Estimated by a model fitted to DFT

{"compound": "BeS(110) [F-43m] with a Li(111) [Im-3m] overlayer", "method": "ML-predicted r2SCAN+rVV10", "remark": "this method failed a lab check: work of separation", "work of separation per unit area [J m-2]": 0.6}
{"compound": "K2Te(111) [Fm-3m] with a SrTl(111) [Pm-3m] overlayer", "method": "ML-predicted r2SCAN+rVV10", "remark": "this method failed a lab check: work of separation", "work of separation per unit area [J m-2]": 0.7}
{"compound": "Fm-3m HoTe(100) on P63/mmc BaNiO3(11-20)", "method": "ML-predicted r2SCAN+rVV10", "remark": "this method failed a lab check: work of separation", "work of separation per unit area [J m-2]": 2.3}
{"compound": "LaRhO3(001) [Pnma] with a P(010) [Cmce] overlayer", "method": "ML-predicted r2SCAN+rVV10", "work of separation per unit area [J m-2]": 1.3}
{"compound": "Pd4S(110) [P-421c] with a Pt(111) [Fm-3m] overlayer", "method": "ML-predicted r2SCAN+rVV10", "work of separation per unit area [J m-2]": 3.5}
{"compound": "P63/mmc WB2(0001) on Fm-3m TiC(100)", "method": "ML-predicted r2SCAN+rVV10", "work of separation per unit area [J m-2]": 4.7}
{"compound": "Ti5Si4(100) [P41212] with a Pt2Ge3(100) [Pnma] overlayer", "method": "ML-predicted r2SCAN+rVV10", "work of separation per unit area [J m-2]": 3.8}
{"compound": "Mg2Ge(110) [Fm-3m] with a TiGe2(001) [Fddd] overlayer", "method": "ML-predicted r2SCAN+rVV10", "remark": "this method failed a lab check: work of separation", "work of separation per unit area [J m-2]": 1.7}